Estimated by a model fitted to DFT

## 4H-SiC, substitutional B on the C site adjacent to Cu at an interstitial site
ML-DFT-HSE06 results
binding energy for B_{C}′ + Cu_{i}^• ⇌ (B_{C}–Cu_{i})^× (energy cost of separating the pair): 1.19 eV

## zinc-blende GaAs in No. 216, substitutional Be on the Ga site adjacent to substitutional P on the Ga site
surrogate DFT-HSE06 results
binding energy for neutral defects (energy cost of separating the pair): 1.22 eV

## CuAu-I ordered In0.5Ga0.5As in No. 115, substitutional N on the As site adjacent to substitutional Zn on the Ga site, long-range-ordered alloy
surrogate DFT-HSE06 results
binding energy for N_{As}^× + Zn_{Ga}′ ⇌ (N_{As}–Zn_{Ga})′ (energy cost of separating the pair): 0.21 eV

## c-BN, substitutional W on the B site adjacent to a vacancy on the N sublattice
ML-DFT-HSE06 results
binding energy for W_{B}^•• + V_{N}^• ⇌ (W_{B}–V_{N})^••• (energy cost of separating the pair): 0.87 eV

## monoclinic HfO2 in No. 14, substitutional N on the O site adjacent to substitutional Si on the O site
ML-predicted DFT-HSE06 results
binding energy for N_{O}′ + Si_{O}′′ ⇌ (N_{O}–Si_{O})′′′ (energy cost of separating the pair): -0.33 eV

## antiferrodistortive TiSrO3, substitutional C on the Ti site adjacent to substitutional Lu on the Sr site
surrogate DFT-HSE06 results
binding energy for neutral defects (energy cost of separating the pair): 0.05 eV

## wurtzite GaN in P63mc, interstitial C next to interstitial Li
ML-estimated DFT-HSE06 results
binding energy for C_{i}^× + Li_{i}^• ⇌ (C_{i}–Li_{i})^• (energy cost of separating the pair): 0.61 eV

## beta-Ga2O3, substitutional Ge on the Ga site adjacent to substitutional Mn on the Ga site
ML-predicted DFT-HSE06 results
binding energy for Fermi level at the host's own trapped hole's level (energy cost of separating the pair): -0.64 eV

## rutile TiO2 in P42/mnm, W on Ti's site next to interstitial N
ML-predicted DFT-HSE06 results
binding energy for W_{Ti}^•• + N_{i}′ ⇌ (W_{Ti}–N_{i})^• (energy cost of separating the pair): 0.45 eV

## ordered Hf0.5Zr0.5O2 in No. 7, substitutional W on the Hf site adjacent to K at an interstitial site, long-range-ordered alloy
ML-DFT-HSE06 results
binding energy for EF at midgap (energy cost of separating the pair): 0.02 eV

## diamond cubic Si in Fd-3m, interstitial Be next to interstitial vanadium (V, which isn't a vacancy)
surrogate DFT-HSE06 results
binding energy for Be_{i}^× + vanadium_{i}^• ⇌ (Be_{i}–vanadium_{i})^• (energy cost of separating the pair): 1.14 eV

## zircon-type HfSiO4, substitutional Sb on the Hf site adjacent to a vacancy on the O sublattice
estimated DFT-HSE06 results
binding energy for Sb_{Hf}′ + V_{O}′ ⇌ (Sb_{Hf}–V_{O})′′ (energy cost of separating the pair): 1.59 eV

## corundum (Al2O3), substitutional F on the O site adjacent to substitutional Re on the Al site
ML-predicted DFT-HSE06 results
binding energy for F_{O}^• + Re_{Al}^•• ⇌ (F_{O}–Re_{Al})^••• (energy cost of separating the pair): -0.94 eV

## wurtzite AlN, substitutional As on the N site adjacent to substitutional Ge on the Al site
ML-estimated DFT-HSE06 results
binding energy for neutral defects (energy cost of separating the pair): 0.91 eV

## zincite (ZnO), substitutional Sn on the Zn site adjacent to Ni at an interstitial site
ML-estimated DFT-HSE06 results
binding energy for neutral defects (energy cost of separating the pair): 0.54 eV

## quartz (SiO2) in No. 154, substitutional Cd on the Si site adjacent to substitutional Zr on the Si site
surrogate DFT-HSE06 results
binding energy for Cd_{Si}′ + Zr_{Si}^× ⇌ (Cd_{Si}–Zr_{Si})′ (energy cost of separating the pair): 0.32 eV